Surrogate-model predictions

Q: What does estimated r2SCAN+rVV10 give for ScPt(110) grown on RuTe2(100) (remark: this method failed a lab check: work of separation)?
A: The separation work is 1.78 J m⁻².

Q: What does estimated r2SCAN+rVV10 give for Fe(110) grown on Ti6Ge5(110)?
A: The separation work is 4.4 J m⁻².

Q: What does estimated r2SCAN+rVV10 give for LaRh2(100) grown on MoO3(100) (remark: this method failed a lab check: work of separation)?
A: The separation work is 3.13 J m⁻².

Task: estimate the estimated r2SCAN+rVV10 result for Pm-3m LaPd3(111) on P-3m1 La2O3(0001) (remark: this method failed a lab check: work of separation).
Answer: separation work 1.07 J m⁻²

Task: estimate the estimated r2SCAN+rVV10 result for VIr3(110) grown on ZrRh3(100).
Answer: separation work 5.51 J m⁻²

Q: What does estimated r2SCAN+rVV10 give for the interface between CuZn(110) and FeB-type TiSi(110) (remark: this method has passed no lab check, and failed one on pairs that react)?
A: The ideal work of separation (W_sep) is 2.47 J m⁻².

Task: estimate the estimated r2SCAN+rVV10 result for BaB2Se6(001) grown on RbIO3(11-20).
Answer: separation work 0.4 J m⁻²

Task: estimate the estimated r2SCAN+rVV10 result for Ba2Nb5O9(001) grown on hexagonal YSi2(11-20).
Answer: separation work 1.23 J m⁻²

Task: estimate the estimated r2SCAN+rVV10 result for Pm-3m Ba3SnO(110) on P-4m2 HgCdTe2(112) [zincblende (110)] (remark: this method failed a lab check: work of separation).
Answer: separation work 1.13 J m⁻²

Task: estimate the estimated r2SCAN+rVV10 result for IrO2(110) grown on BaGeF6(11-20) (remark: this method failed a lab check: work of separation).
Answer: separation work 1.15 J m⁻²

Task: estimate the estimated r2SCAN+rVV10 result for Pt3Te4(0001) grown on MgCN2(01-12) (remark: this method failed a lab check: work of separation).
Answer: separation work 0.3 J m⁻²

Q: What does estimated r2SCAN+rVV10 give for MoP(10-10) grown on RuGa2(010) (remark: this method failed a lab check: work of separation)?
A: The separation work is 2.62 J m⁻².

Task: estimate the estimated r2SCAN+rVV10 result for LuRh2(111) grown on Cr3Si(111).
Answer: separation work 4.86 J m⁻²

Task: estimate the estimated r2SCAN+rVV10 result for YPt3(100) grown on TiN(100).
Answer: separation work 2.94 J m⁻²

Task: estimate the estimated r2SCAN+rVV10 result for Im-3m Fe(110) on Fm-3m Ca(111).
Answer: separation work 2.58 J m⁻²

Q: What does estimated r2SCAN+rVV10 give for YPt3(110) grown on RuSe2(100) (remark: this method failed a lab check: work of separation)?
A: The separation work is 2.41 J m⁻².

Task: estimate the estimated r2SCAN+rVV10 result for NdCd(100) grown on Mg2Ge(111) (remark: this method failed a lab check: work of separation).
Answer: separation work 1.5 J m⁻²

Q: What does estimated r2SCAN+rVV10 give for SrZnF4(101) grown on SnSe2(0001)?
A: The separation work is 0.28 J m⁻².

Q: What does estimated r2SCAN+rVV10 give for NbAu2(11-20) grown on MnSe(100) (remark: this method failed a lab check: work of separation)?
A: The separation work is 1.73 J m⁻².

Q: What does estimated r2SCAN+rVV10 give for Hf3Al3C5(0001) grown on NaErS2(0001) (remark: this method failed a lab check: work of separation)?
A: The separation work is 0.83 J m⁻².

Q: What does estimated r2SCAN+rVV10 give for LaOF(101) grown on rhombohedral MoS2(0001)?
A: The separation work is 0.4 J m⁻².

Q: What does estimated r2SCAN+rVV10 give for Fm-3m YH2(111) on R-3c Zr3O(11-23)?
A: The separation work is 2.07 J m⁻².

Q: What does estimated r2SCAN+rVV10 give for the interface between AgMg(110) and matlockite-type LaOBr(001) (remark: this method failed a lab check: a work of adhesion's change between two substrates)?
A: The ideal work of separation (W_sep) is 0.24 J m⁻².

Q: What does estimated r2SCAN+rVV10 give for Pd2Ge(10-10) grown on In2S3(001) (remark: this method failed a lab check: work of separation)?
A: The separation work is 1.03 J m⁻².